Machine-learning estimates, not calculations

With ML-predicted HSE06, we obtain for Fe on Ga's site next to interstitial Na in α-GaN a pair binding energy (Fe_Ga(0) + Na_i(+1) → Fe_Ga–Na_i(+1)) of 0.07 eV. With ML-HSE06, we obtain for Ga on As's site next to Sr on Ga's site in zinc-blende GaAs in F-43m (remark: shallow levels aren't counted) a location of ε(+2/+1) above the valence band edge of 0.04 eV. With estimated HSE06, we obtain for Si_Ga + V_Ga complex carrying total charge -2 in GaSb in F-43m (zinc-blende) a migration barrier of 1.97 eV. With ML-estimated HSE06, we obtain for a complex of a Mn atom occupying an Al site and interstitial N in wurtzite AlN in P63mc a binding energy (Fermi level at mid-gap) of 1.14 eV. Calculations on a single Br atom replacing P adjacent to interstitial Na in zinc-blende GaP in F-43m with surrogate HSE06 (remark: shallow levels aren't counted) yield a ε(+3/+2) measured down from the conduction band edge of 1.11 eV. With estimated HSE06, we obtain for an extra Li atom between lattice sites adjacent to the Au-on-C substitution in cubic diamond (C) a pair binding energy for a Fermi level at mid-gap of 3.41 eV. Calculations on La on Ga's site next to Re on Ga's site in β-Ga2O3 with surrogate HSE06 yield a binding energy (positive if they attract) (Fermi level at the conduction band's bottom) of 0.18 eV. Calculations on the Be_Zr-Br_O pair in HfZrO4 in Pc (an ordered alloy) with estimated HSE06 yield a binding energy with the Fermi level at the host's own trapped hole's level of 2.25 eV. Calculations on Zr substituting for In next to a C atom at an interstitial site in bixbyite In2O3 in Ia-3 with estimated HSE06 yield a binding energy of the complex formed via Zr_In(+1) + C_i(+2) → Zr_In–C_i(+3) of -0.5 eV. Calculations on substitutional Ca on the Si sublattice paired with substitutional Hf on the Si sublattice in β-Si3N4 with surrogate HSE06 (remark: shallow levels aren't counted) yield a (-1/-2) level measured from the valence band maximum of 1.95 eV. With estimated HSE06, we obtain for K on the W site paired with Re replacing a W atom in bulk 2H-WS2 a binding energy (positive if they attract) (between neutral defects) of 1.66 eV. Calculations on interstitially diffusing Sb [+3] in TiO2 in P42/mnm (rutile) with estimated HSE06 yield a migration barrier of 1.51 eV. Calculations on the Mn interstitial immediately neighbouring one Cu atom in an interstitial position in germanium with ML-estimated HSE06 yield a stabilization energy of the pair in Cu_i(+1) + Mn_i(+1) → Cu_i–Mn_i(+2) of 0.15 eV. With estimated r2SCAN, we obtain for N_S with a neighbouring V_S [-1] in zinc-blende ZnS a kinetic barrier to long-range diffusion of 2.63 eV. With surrogate HSE06, we obtain for the Co_i-H_i pair in cubic Sc2O3 in Ia-3 (remark: shallow levels aren't counted) a thermodynamic -1/-2 level above the valence band of 5.56 eV. With estimated HSE06, we obtain for a complex of substitutional Sc on the Mg sublattice and a Co atom at an interstitial site in MgO in Fm-3m a binding energy (positive if they attract) (Sc_Mg(+1) + Co_i(+2) → Sc_Mg–Co_i(+3)) of -0.99 eV. With surrogate HSE06, we obtain for a complex of F in place of one O atom and S on the O site in α-quartz SiO2 (remark: shallow levels aren't counted) a +2/+1 ionization level above the VBM of 0.49 eV. Calculations on substitutional Li on the Hf site adjacent to the C interstitial in monoclinic HfO2 in P21/c with estimated HSE06 yield a binding energy with pair and constituents neutral of 7.93 eV. Calculations on an extra, interstitial Ni atom beside a Ni_i interstitial in 4H-SiC with ML-predicted HSE06 yield a neutral binding energy of 0.59 eV. With ML-predicted r2SCAN, we obtain for interstitially diffusing H in charge state -1 in SrTiO3 (tetragonal) a diffusion barrier of 1.08 eV. With ML-r2SCAN, we obtain for diffusing Ru interstitials in charge state +4 in Al2O3 (corundum) a long-range migration barrier of 4.78 eV. Calculations on diffusing Cr interstitials carrying total charge +2 in BN in F-43m (zinc-blende) with ML-r2SCAN yield a migration barrier of 2.44 eV. Calculations on the interstitial Pd atom carrying total charge 0 in rutile SnO2 with surrogate HSE06 yield a long-range migration barrier of 0.36 eV. With ML-predicted HSE06, we obtain for a vacancy of F next to interstitial K in CaF2 in Fm-3m a stabilization energy of the pair in v_F(-1) + K_i(+1) → v_F–K_i(0) of 1.59 eV.